{"compound": "ordered YGa₀.₇₅Al₀.₂₅", "space_group": "Pmm2", "system": "(010)-oriented surface", "method": "ML-DFT (r2SCAN)", "E_surf [J/m²]": 0.97}
{"compound": "TiNi2Ga on Ge(110)", "method": "ML-r²SCAN with HSE06 band edges", "remark": "this method failed a lab check", "Φ_Bn [eV]": 0.41}